Q: What does ML-r2SCAN give for AlZn3Cu8Au4 [P3m1]?
A: The ωp is 7.11 eV.

Q: What does ML-HSE06 give for the Li interstitial (Li_i) in tetragonal Cu2S (remark: further charges may be stable)?
A: The (+/0) defect level above the top of the valence band is 1.74 eV.

Task: estimate the ML-r2SCAN with HSE06's shift result for amorphous Y–Al–O (35.6 at.% Y, 4.4 at.% Al and 60 at.% O) (remark: a learned potential made the glass; this method failed a lab check).
Answer: estimated Eg (Tauc) 5.29 eV

Task: estimate the ML-HSE06 + SOC result for the ZnSe/AlGaAs (Al content 25%) interface, coherently strained to (110)-oriented AlAs0.25P0.75 (remark: this method failed a lab check).
Answer: barrier height for holes going from ZnSe to Al0.25Ga0.75As -0.87 eV

Task: estimate the ML-r2SCAN result for InPd5Sn3 (100) [Cmcm].
Answer: surface formation energy 1.00 J/m^2

Task: estimate the ML-HSE06 + SOC result for the AlGaSb (Al content 12.5%)/In0.8125Ga0.1875As0.9375P0.0625 interface, coherently strained to (110)-oriented GaSb (remark: this method failed a lab check).
Answer: barrier height for holes going from Al0.125Ga0.875Sb to In0.8125Ga0.1875As0.9375P0.0625 0.51 eV

Q: What does ML-r2SCAN+rVV10 give for Be7ZnCd8Te16 (101) [I-42d] (from the bulk band edges)?
A: The E_vac − E_VBM is 5.51 eV.

Q: What does ML-r2SCAN give for Mg3CuIn [C2/m]?
A: The G-modulus is 23.7 GPa.

Q: What does ML-r2SCAN+rVV10 with HSE06 band edges give for I-42m Cu2ZnSiTe4(001) on Ia-3 Ho2O3(110) (remark: 4f levels left out)?
A: The barrier height for holes going from Cu2ZnSiTe4 to Ho2O3 is 2.64 eV.

Task: estimate the ML-r2SCAN+rVV10 result for two-layer NbS3 (remark: this method failed a lab check).
Answer: W_sep 0.337 J/m^2

Task: estimate the ML model of a learned potential result for amorphous Sc–Ga–O (20 at.% Sc, 20 at.% Ga and 60 at.% O).
Answer: volumetric mass density 4.12 g/cm^3

Q: What does ML-HSE06 + SOC give for the InGaAs (In content 56.25%)/InGaSb (In content 56.25%) interface, coherently strained to (001)-oriented GaAs0.125Sb0.875 (remark: this method failed a lab check)?
A: The barrier height for holes going from In0.5625Ga0.4375As to In0.5625Ga0.4375Sb is -0.72 eV.

Q: What does ML-r2SCAN+D3 give for Ga12As15S73 glass (remark: a learned potential made the glass)?
A: The estimated band gap (tail states excluded) is 1.75 eV.

Task: estimate the ML model of a dielectric-dependent hybrid + SOC result for the β-(In0.25Ga0.75)2O3/β-(Al0.625Ga0.375)2O3 interface, coherently strained to (001)-oriented β-Ga2O3 (remark: this method failed a lab check).
Answer: barrier height for holes going from β-In0.5Ga1.5O3 to β-Al1.25Ga0.75O3 0.33 eV

Q: What does ML-r2SCAN give for the (100) surface of UO2(IO3)2 [P21/c]?
A: The surface formation energy is 0.21 J/m^2.

Task: estimate the ML-r2SCAN result for a single rhodium impurity atom in Hf [P63/mmc].
Answer: solution energy relative to the elemental solute -0.20 eV